# Neural-network predictions for materials that may not exist (not first-principles results)

| formula | space group | system | functional | result |
|---|---|---|---|---|
| Ba3SnO | Pm-3m | Ba migration by the interstitial mechanism, charge: 2, path: the easiest | ML-r²SCAN on a learned potential's paths | migration barrier Em 0.15 eV |
| Sc9SiCS8 | Cm, #8 | - | ML-r²SCAN+rVV10, quasi-harmonic to first order | average linear CTE at 300 K (r2SCAN) 10.4 10⁻⁶/K |